A fitted model's guesses for known or invented materials

Crystal; Theory; Remark; Threshold-voltage change (ΔVTH) [V]
amorphous SiO2/HfO2 interface modified by an oxide layer of 75 at.% Nb and 25 at.% Th on a cation basis; ML-r²SCAN; "a learned potential made the glass; this method failed a lab check; the HfO2 is largely crystalline"; -0.201
amorphous SiO2/HfO2 gate stack with 3.6×10¹⁴ cations/cm² in its 50% B–50% Nb oxide dipole layer; ML-r²SCAN; "a learned potential made the glass; this method failed a lab check; the HfO2 is largely crystalline"; -0.192
amorphous SiO2/HfO2 with an oxide layer of 50% Be and 50% Nd; ML-r²SCAN; "a learned potential made the glass; this method failed a lab check; the HfO2 is largely crystalline"; -0.311
a-SiO2/a-HfO2 interface with InO_x interlayer (In dose 10.9×10¹⁴ cm⁻²); ML-r²SCAN; "a learned potential made the glass; this method failed a lab check; the HfO2 is largely crystalline"; -0.168
amorphous SiO2/HfO2 interface modified by an oxide layer of 75 at.% Pm and 25 at.% W on a cation basis; ML-r²SCAN; "a learned potential made the glass; this method failed a lab check; the HfO2 is largely crystalline"; -0.403
amorphous SiO2/HfO2 interface modified by an oxide layer of 75 at.% Ga and 25 at.% Po on a cation basis; ML-r²SCAN; "a learned potential made the glass; this method failed a lab check; the HfO2 is largely crystalline"; -0.291
amorphous SiO2/HfO2 interface modified by an oxide layer of 50 at.% B and 50 at.% Th on a cation basis; ML-r²SCAN; "a learned potential made the glass; this method failed a lab check; the HfO2 is largely crystalline"; -0.330
amorphous SiO2/HfO2 interface modified by an oxide layer of 75 at.% Tl and 25 at.% P on a cation basis; ML-r²SCAN; "a learned potential made the glass; this method failed a lab check; the HfO2 is largely crystalline"; -1.099
amorphous SiO2/HfO2 interface modified by an oxide layer of 75 at.% Nb and 25 at.% Lu on a cation basis; ML-r²SCAN; "a learned potential made the glass; this method failed a lab check; the HfO2 is largely crystalline"; -0.095
amorphous SiO2/HfO2 interface modified by an oxide layer of 75 at.% Cs and 25 at.% Pr on a cation basis; ML-r²SCAN; "a learned potential made the glass; this method failed a lab check; the HfO2 is largely crystalline"; -1.847
amorphous SiO2/HfO2 interface modified by an oxide layer of 75 at.% La and 25 at.% Tb on a cation basis; ML-r²SCAN; "a learned potential made the glass; this method failed a lab check; the HfO2 is largely crystalline"; -0.594
amorphous SiO2/HfO2 with an oxide layer of 75% Nd and 25% Sc; ML-r²SCAN; "a learned potential made the glass; this method failed a lab check; the HfO2 is largely crystalline"; -0.492
amorphous SiO2/HfO2 with an oxide layer of 75% Ta and 25% Sr; ML-r²SCAN; "a learned potential made the glass; this method failed a lab check; the HfO2 is largely crystalline"; -0.440
amorphous SiO2/HfO2 with an oxide layer of 75% Sn and 25% Dy; ML-r²SCAN; "a learned potential made the glass; this method failed a lab check; the HfO2 is largely crystalline"; -0.101
amorphous SiO2/HfO2 interface modified by an oxide layer of 50 at.% Pb and 50 at.% Ti on a cation basis; ML-r²SCAN; "a learned potential made the glass; this method failed a lab check; the HfO2 is largely crystalline"; -0.487
amorphous SiO2/HfO2 interface modified by an oxide layer of 50 at.% Al and 50 at.% Ba on a cation basis; ML-r²SCAN; "a learned potential made the glass; this method failed a lab check; the HfO2 is largely crystalline"; -0.737